Values estimated by a neural network for known or invented materials (not calculations).

1. YRhPtSi$_2$ [P2$_1$/m]: ML-r2SCAN plasma frequency 4.0 eV
2. MgPd$_4$In [Cmmm]: ML-r2SCAN plasma frequency 5.9 eV
3. Ga10Pt2AuN5 [R-3m]: ML-r2SCAN plasma frequency 3.9 eV
4. HoAl [Pbcm]: ML-r2SCAN plasma frequency 2.2 eV
5. Hf2InB2 [P-6m2]: ML-r2SCAN plasma frequency 4.4 eV
6. Y$_5$Rh$_2$Au [I4/mcm]: ML-r2SCAN plasma frequency 2.2 eV
7. CaY$_2$In$_3$Te$_6$ [C2/m]: ML-r2SCAN+rVV10 plasma frequency 1.8 eV
8. ScCsC6Te2 [P21/m]: ML-r2SCAN, from the Fermi surface mean plasma frequency 3.1 eV